Approximate values: calculated results with some random noise added.

In approximate HSE06, the valence band step from Si to Ge associated with the interface of Ge on Si(110) is 1.0 eV.
Based on approximate r2SCAN, the single-vacancy formation energy for V$_{\mathrm{Cu}}$-mediated Co$_{\mathrm{Cu}}$ diffusion in fcc copper is estimated at 1.53 eV.
Approximate r2SCAN puts the energy to transfer the dopant from the Si$_{0.75}$Ge$_{0.25}$ interior to the interface for thallium substituted for germanium or silicon at the interface of Si$_{0.75}$Ge$_{0.25}$ grown on Si(001) (1.69×10¹⁴ per cm²) (remark: the alloy is an ordered stand-in) at about 0.10 eV.
What does approximate r2SCAN give for the 3D migration barrier of H$_{\mathrm{i}}$ diffusion in 3C-silicon carbide (q = -1) (remark: The final single points moved r2SCAN's barrier by -0.21 eV, so it depends on the k-points, or on which electronic state a run finds; At the lowest form or the saddle a carrier is only weakly bound, and spreads over much of the supercell)? about 1.6 eV.
If you need the E$_{seg}$ (from bulk Si) for B in place of Ge or Si at the interface of Ge on Si(110) (0.8×10¹⁴ per cm²), approximate r2SCAN gives -0.30 eV.
Going by approximate r2SCAN, the shift in band alignment of silicon with respect to Si$_{0.75}$Ge$_{0.25}$ for the Si/Si$_{0.75}$Ge$_{0.25}$(001) heterostructure with Sn replacing an interfacial Ge or Si atom (1.66×10¹⁴ per cm²) (remark: the alloy is an ordered stand-in) should be about 0.0 eV.
The conduction band step from CdI$_{2}$ to MoSeTe that approximate r2SCAN+rVV10 with HSE06 band edges assigns to MoSeTe/CdI$_{2}$ bilayer is 0.23 eV.
The value we adopt for the approximate r2SCAN+rVV10 ideal work of separation of Sr$_{3}$P$_{2}$O$_{8}$(0001) on AlF$_{3}$(0001) is 0.1 J m⁻².
Entry for MoTeSe/PtTeSe bilayer: approximate r2SCAN+rVV10 with HSE06 band edges conduction band step from PtTeSe to MoTeSe = about 0.67 eV.
The approximate dielectric-dependent hybrid + spin-orbit coupling result for the conduction band step from Sr$_{0.5}$Pb$_{0.5}$TiO$_{3}$ to KNbO$_{3}$ of Sr0.5Pb0.5TiO3/KNbO3 on PrScO3(001) (remark: this method failed a lab check: barrier for electrons) is about -0.34 eV.
Estimated association energy (F$_{\mathrm{O}}$′ + Zr$_{\mathrm{Al}}^{×}$ → (F$_{\mathrm{O}}$–Zr$_{\mathrm{Al}}$)′, > 0 is attractive) for F on O's site next to Zr on Al's site in α-Al2O3 (R-3c) (approximate r2SCAN): about 2.21 eV.
What does approximate r2SCAN give for the E$_{seg}$ (from bulk Si) of interstitial Na at the Si$_{0.75}$Ge$_{0.25}$/Si(001) interface (1.69×10¹⁴ per cm²) (remark: the alloy is an ordered stand-in)? -0.20 eV.
Next is a-Al$_{0.5}$Ta$_{0.5}$O$_{1.45}$N$_{0.36}$ deposited on GaN (remark: a learned potential made the glass; this method failed a lab check: barrier for electrons), where approximate r2SCAN with hybrid band edges puts the electron tunneling barrier at about 1.46 eV.
Result for a B-on-Ga substitution adjacent to a B-on-Ga substitution in wurtzite gallium nitride, approximate r2SCAN level, (+1/0) charge transition level above the VBM: about 0.2 eV.
We consider Ga substituting for Si in atomic plane 3 of the interface between amorphous Ti$_{0.50}$(Si,Ge)0.50 and Si$_{0.5}$Ge$_{0.5}$ (site 1, coordinated by 3 Ge and 1 Si, sample 4), for which the approximate HSE06 + spin-orbit coupling segregation energy with respect to a bulk site is -1.08 eV.
Entry for a W gate on a-HfSiO$_{4}$ (remark: a learned potential made the glass): approximate r2SCAN unrelaxed interfacial separation energy per unit area = about 2.23 J m⁻².
